compound & method & remark & hole barrier from the first layer into the second [eV] \\
\hline
zinc selenide/Hg0.125Zn0.875S0.25Se0.75 heterostructure (substrate: Zn0.375Cd0.625Se(001)) & ML-HSE06 + spin-orbit coupling & this method failed a lab check & 0.0 \\